Machine-learning estimates, not calculations

{"compound": "Pm-3m RbGeI3(100) on I4/m Ba2CaWO6(110)", "method": "ML-estimated r2SCAN+rVV10", "work of interfacial separation [J/m^2]": 0.87}
{"compound": "FePt(001) on top of PtAl(100)", "method": "ML-estimated r2SCAN+rVV10", "work of interfacial separation [J/m^2]": 3.19}
{"compound": "AgCl(100) on top of PbF4(001)", "method": "ML-estimated r2SCAN+rVV10", "work of interfacial separation [J/m^2]": 0.59}
{"compound": "I4/mcm TiSb2(101) on C2/c Y2SiO5(20-1)", "method": "ML-estimated r2SCAN+rVV10", "remark": "this method failed a lab check: work of separation", "work of interfacial separation [J/m^2]": 1.09}
{"compound": "Nb3Ge(111) on top of Dy(0001)", "method": "ML-estimated r2SCAN+rVV10", "work of interfacial separation [J/m^2]": 3.15}
{"compound": "YbSi2(10-11) on top of Sn2S3(001)", "method": "ML-estimated r2SCAN+rVV10", "remark": "this method failed a lab check: work of separation", "work of interfacial separation [J/m^2]": 0.73}
{"compound": "YSe(100) on top of YPt3(100)", "method": "ML-estimated r2SCAN+rVV10", "work of interfacial separation [J/m^2]": 3.37}
{"compound": "Zr(0001) deposited on HfSi(210) (FeB structure)", "method": "ML-estimated r2SCAN+rVV10", "remark": "this method has passed no lab check, and failed one on pairs that react", "work of separation (WoS) [J/m^2]": 3.78}